Learned estimates of DFT results for materials that may not exist

When CdGa2SiP4 (I-42m) is calculated with ML-hybrid DFT (HSE06), the estimated bandgap is 2.2 eV. When InAs3O9 (Cc) (at 300 kelvin) is calculated with ML-DFT (r2SCAN), the monoisotopic lattice thermal conductivity is 1.6 W/(m·K). We ran ML-HSE06 + SOC on the junction between AlP and Al0.0625Ga0.9375As0.75P0.25 on AlAs0.875Sb0.125(001) (remark: this method failed a lab check) and found that its ΔE_v (AlP relative to Al0.0625Ga0.9375As0.75P0.25) is -0.8 eV. We ran an ML model of a dielectric-dependent hybrid + SOC on the junction between β-In0.5Al1.5O3 and β-Al1.25In0.25Ga0.5O3 on β-Al0.5Ga1.5O3(−201) (remark: this method failed a lab check) and found that its ΔE_c (β-Al1.25In0.25Ga0.5O3 relative to β-Al1.5In0.5O3) is -0.2 eV. We ran ML-DFT (r2SCAN) on Cs2K4Rb3Gd3I18 (P21/c) and found that its E_form is -1.7 eV atom⁻¹. We ran ML-DFT (r2SCAN) on Li8NbSiO8 (P-4) and found that its electron effective mass is 5 m_e. When Zn and Ir on each other's sites in Ba4Ir2CuZn (P-6m2) (charge: 0) is calculated with ML-DFT (r2SCAN), the total energy change on exchanging the positions of two nearby atoms is 0.6 eV. We ran ML-r2SCAN+rVV10 on hexagonal NbN (10-10) on tetragonal VNi3 (001) (remark: this method failed a lab check) and found that its work of separation is 4.1 J/m^2. We ran ML-r2SCAN+U on copper palladium oxide (CuPdO2) (Fmmm) and found that its estimated bandgap is 0.7 eV. We ran ML-r2SCAN with HSE06 band edges on Y_i in yttrium aluminum nitride (Y2AlN3) (Pnma) (remark: further charges may be stable) and found that its (0/+1) CTL above the VBM is 2.1 eV. We ran ML-r2SCAN+rVV10 on La7Y7Bi2O24 (Pnma) and found that its electron effective mass is 2.4 m_e. We ran ML-HSE06 + SOC on the junction between Al0.6875Ga0.3125As0.875P0.125 and MgS on Al0.375Ga0.625As(001) (remark: this method failed a lab check) and found that its ΔE_c (MgS relative to Al0.6875Ga0.3125As0.875P0.125) is 0.2 eV.